Approximate values from a learned model (not calculations):

With ML-r2SCAN+rVV10, we obtain for B2TeSe2 in #160 an average electron effective mass of 0.4 mₑ.
Calculations on Li12H10ClFP2O2 in #2 with ML-r2SCAN+rVV10 yield an average electron effective mass of 0.9 mₑ.
Calculations on Ag2ZnBr4 in #62 with ML-r2SCAN+rVV10 yield an average electron effective mass of 0.3 mₑ.
Calculations on Rb2MnP2S7 in #2 with ML-r2SCAN+rVV10 yield an average electron effective mass of 4 mₑ.
With ML-r²SCAN, we obtain for NdBi2O4I in #123 an average electron effective mass of 0.24 mₑ.
Calculations on ordered CsUZn0.5Cd0.5Br6 in #149 with ML-r2SCAN+U+rVV10 yield an average electron effective mass of 1.3 mₑ.
With ML-r²SCAN, we obtain for FrY2CuS4 in #63 an average electron effective mass of 0.6 mₑ.
With ML-r2SCAN+rVV10, we obtain for Pr6CoBr10 in P-1 an average electron effective mass of 13 mₑ.
With ML-r²SCAN, we obtain for PuCuScSe3 in #63 an average electron effective mass of 4 mₑ.
With ML-r2SCAN+rVV10, we obtain for CsLiNpTe3 in #63 an average electron effective mass of 5 mₑ.
With ML-r²SCAN, we obtain for Li2Ga2TiGeO8 in #18 an average electron effective mass of 4 mₑ.
Calculations on NaBiCd2O4 in I4/mmm with ML-r²SCAN yield an average electron effective mass of 0.26 mₑ.
Calculations on Y3N2Cl3 in #63 with ML-r2SCAN+rVV10 yield an average electron effective mass of 1.0 mₑ.
Calculations on C10H16Br3N5Mo in #15 with ML-r2SCAN+rVV10 yield an average electron effective mass of 12 mₑ.
With ML-r2SCAN+rVV10, we obtain for BaScAuTeSe2 in #63 an average electron effective mass of 1.1 mₑ.
With ML-r²SCAN, we obtain for PdTiF6 in P21/c an average electron effective mass of 18 mₑ.
Calculations on Sr3CaGe4TeSe3O24 in Cm with ML-r²SCAN yield an average electron effective mass of 0.6 mₑ.
Calculations on MnVF5 in #71 with ML-r2SCAN+U yield an average electron effective mass of 13 mₑ.
Calculations on Cs4IrO5 in #79 with ML-r²SCAN yield an average electron effective mass of 12 mₑ.
With ML-r2SCAN+rVV10, we obtain for C4H12Cl4VRh in #186 an average electron effective mass of 15 mₑ.
Calculations on TlGa4BO9 in #2 with ML-r²SCAN yield an average electron effective mass of 0.4 mₑ.
Calculations on CuMgInTe3 in #8 with ML-r2SCAN+rVV10 yield an average electron effective mass of 0.13 mₑ.
With ML-r2SCAN+rVV10, we obtain for Rb(H3PO4)(HSeO4) in #19 an average electron effective mass of 0.7 mₑ.
Calculations on ordered Sr2BeSi0.6Sn0.4F2 in #81 with ML-r2SCAN+rVV10 yield an average electron effective mass of 0.5 mₑ.
With ML-r²SCAN, we obtain for V2FePtAs2 in #6 an average electron effective mass of 0.8 mₑ.
With ML-r2SCAN+rVV10, we obtain for TlSrTeBr in #160 an average electron effective mass of 0.7 mₑ.
With ML-r²SCAN, we obtain for EuCuTeF in #129 an average electron effective mass of 0.5 mₑ.
With ML-r2SCAN+rVV10, we obtain for CsRbSiTeS2 in C2/m an average electron effective mass of 1.2 mₑ.
Calculations on RbNaHfS3 in #15 with ML-r2SCAN+rVV10 yield an average electron effective mass of 1.2 mₑ.
With ML-r2SCAN+U, we obtain for Ti3Tl12CoSn3B2O22 in #99 an average electron effective mass of 0.5 mₑ.
Calculations on Ba2Ta2TeO10 in Pbca with ML-r²SCAN yield an average electron effective mass of 1.4 mₑ.
With ML-r2SCAN+rVV10, we obtain for ordered LiTe0.5S1.5 in #14 an average electron effective mass of 0.4 mₑ.